Estimates for ideal, clean interfaces

ML-predicted r2SCAN+rVV10 run on P6_3/mmc Ti2GaN (10-10) on a Fm-3m LaN (100) substrate (remark: this method failed a lab check: work of separation) finished: work per unit area to separate the interface into two free surfaces = 1.1 J/m²
ML-predicted r2SCAN+rVV10 run on Pm-3m TiRe (111) on a Pm-3m TbMg (110) substrate finished: work per unit area to separate the interface into two free surfaces = 3.1 J/m²
ML-predicted r2SCAN+rVV10 run on film of Fe (110) on MnP-type PtSi (111) (remark: this method has passed no lab check, and failed one on pairs that react) finished: reversible work per unit area to separate the interface into two free surfaces = 3.5 J/m²
ML-predicted r2SCAN+rVV10 run on Fd-3m LaPt2 (110) on a Pnma YScO3 (001) substrate (remark: this method failed a lab check: work of separation) finished: work per unit area to separate the interface into two free surfaces = 1.9 J/m²
ML-predicted r2SCAN+rVV10 run on I4/mmm TaNi2 (112) on a P2_13 RuSi (110) substrate (remark: this method failed a lab check: work of separation) finished: work per unit area to separate the interface into two free surfaces = 4.8 J/m²
ML-predicted r2SCAN+rVV10 run on P6/mmm ScB2 (0001) on a P6_3/mmc Zr2InN (0001) substrate finished: work per unit area to separate the interface into two free surfaces = 7.8 J/m²
ML-predicted r2SCAN+rVV10 run on Pnma IrGe (011) on a R-3m CaCN2 (01-12) substrate (remark: this method failed a lab check: work of separation) finished: work per unit area to separate the interface into two free surfaces = 1 J/m²
ML-predicted r2SCAN+rVV10 run on R-3m PtTe(0001) on P-6m2 TaN(11-20) finished: work per unit area to separate the interface into two free surfaces = 1.7 J/m²
ML-predicted r2SCAN+rVV10 run on Fm-3m TaC(100) on Fm-3m LuN(100) (remark: this method failed a lab check: work of separation) finished: work per unit area to separate the interface into two free surfaces = 1.1 J/m²
ML-predicted r2SCAN+rVV10 run on Fd-3m Mg2GeO4(111) on R-3m RbTmO2(0001) finished: work per unit area to separate the interface into two free surfaces = 0.7 J/m²
ML-predicted r2SCAN+rVV10 run on P6_3/mmc Ti (0001) on a Pnma SrNbO3 (101) substrate finished: work per unit area to separate the interface into two free surfaces = 3.3 J/m²
ML-predicted r2SCAN+rVV10 run on Pnma TlAgTe (001) on a P-3m1 MgI2 (0001) substrate finished: work per unit area to separate the interface into two free surfaces = 0.2 J/m²